These calculated values have been blurred a little, so none is exact.

In the approximate HSE06+SOC description of B for Si in plane 2 (site 2, with 1 Ti, 1 Ge and 3 Si as neighbours) at a contact of amorphous Ti0.50(Si,Ge)0.50 on Si0.5Ge0.5, sample 4, the segregation energy with respect to a bulk site is about -0.92 eV.
For the E(0/−1) - E_VBM for a defect pair of P on the Ge site and C on the Si site in zinc-blende SiGe (compositionally ordered alloy) (remark: C_Si–P_Ge(0) can rearrange into a lower defect; C_Si–P_Ge(-1) can rearrange into a lower defect), the approximate DFT-r2SCAN value is 0.91 eV.
The table lists the approximate DFT-r2SCAN lowest energy found relative to the nearest-neighbour configuration for defects 4.14 Å apart in charge state 0 for a defect pair of Mg on the Al site and F on the O site in rhombohedral lanthanum aluminate as 0.34 eV.
Density functional theory with approximate DFT-r2SCAN puts the E(+3/+2) - E_VBM for a defect pair of N on the O site and Al on the Zr site in monoclinic zirconia (P21/c) at 1.09 eV.
Next is Zn_i diffusion in rutile tin dioxide (P42/mnm, charge state +2) (remark: The lowest form's or the saddle's largest moves, in the smaller cell and then in HSE06, add up to over 0.8 Å, so HSE06's value is less sure), where approximate DFT-r2SCAN puts the ΔEm ([0 0 1] direction) at about 0.12 eV.
Result for rhombohedral LaAlO3(0001) deposited on TiO2(101) [P42/mnm], approximate r2SCAN+rVV10 with HSE06 band edges level, ΔEc (LaAlO3 relative to TiO2): about 0.9 eV.
Evaluating the three-dimensional migration energy for Hf migration by the vacancy mechanism in Sc2O3 (Ia-3, bixbyite, on Sc's site, paired with a vacancy of Sc, charge -2) with approximate DFT-r2SCAN gives 3.12 eV.
For hexagonal NbSe2(0001) on top of fluorite CaF2(111) (remark: this method failed a lab check: a barrier's change between two metals on one substrate), we find the approximate r2SCAN+rVV10 with HSE06 band edges n-type Schottky barrier height to be about 5.3 eV.
Approximate dielectric-dependent hybrid+SOC predicts the ΔEc (KTaO3 relative to Ba0.5Ca0.5TiO3) for the interface of Ba0.5Ca0.5TiO3 with KTaO3, coherently strained to (001)-oriented SrTiO3 (remark: this method failed a lab check: barrier for electrons) to be 0.0 eV.
